Compound  Space group  Case  Theory  Remark  Result
Ca3Ga4CuRuO13  C2/m, No. 12  -  ML-r2SCAN meta-GGA  without LO-TO splitting  highest-frequency Γ mode without LO–TO splitting 742 cm⁻¹
Tl3AgTe2  P21/c  Te migration by the interstitial mechanism, charge: 2, path: the easiest  ML-r2SCAN+rVV10 on a learned potential's paths  -  migration barrier 0.43 eV
LaAg(SeO4)2  C2/m, No. 12  -  ML-HSE06 hybrid DFT  -  electronic part of the relative permittivity (ε_el) 2.90
In0.1875Al0.125Ga0.6875As/GaAs0.625Sb0.375 on GaSb(001)  -  -  ML-HSE06 + spin-orbit coupling  this method failed a lab check  conduction band discontinuity ΔE_c (positive if higher in the second layer) 0.11 eV
Tl2V6ZnO11  P212121, No. 19  -  ML-r2SCAN meta-GGA  -  estimated E_g 0.29 eV
Sr2Ir  P6/mmm, No. 191  (30-31)-oriented surface  ML-r2SCAN meta-GGA  -  workfunction 2.48 eV
Ta32Sb3AsS4  I-4  -  ML-HSE06 hybrid DFT  -  estimated E_g 0.00 eV
Cs3TlGe4F12  Pc, No. 7  -  ML-r2SCAN+rVV10  -  estimated E_g 4.15 eV
magnesium cyanamide  P4122, No. 91  -  ML-HSE06 hybrid DFT  -  estimated E_g 5.24 eV
Zn0.125Mg0.875S0.75Te0.25/In0.5625Ga0.4375As on InP(001)  -  -  ML-HSE06 + spin-orbit coupling  this method failed a lab check  conduction band discontinuity ΔE_c (positive if higher in the second layer) -1.12 eV
LuZn2Ti2F15  R3c, No. 161  -  ML-PBE0  -  ε(0) 7.2
MgS/Al0.375Ga0.625As0.875Sb0.125 heterojunction on ZnSe(001)  -  -  ML-HSE06 + spin-orbit coupling  this method failed a lab check  valence band discontinuity ΔE_v (positive if higher in the first layer) -2.49 eV
Ta(110) on YVO4(100) (zircon structure)  -  -  ML-r2SCAN+rVV10  this method failed a lab check  ideal work of separation 1.85 J/m2
TaC (100)/single-layer MoSSe (Se side down) junction  -  -  ML-r2SCAN+rVV10 with HSE06 band edges  this method failed a lab check  n-type Schottky barrier height 0.38 eV
a-Ge22Si36Se42  -  -  ML-r2SCAN with HSE06's shift  a learned potential made the glass; this method failed a lab check  estimated Tauc gap 1.29 eV
P3121 AlPO4(0001) on P21/c Ba2Bi2O5(10-1)  -  -  ML-r2SCAN+rVV10 with HSE06 band edges  -  valence band discontinuity ΔE_v (positive if higher in the film) -2.51 eV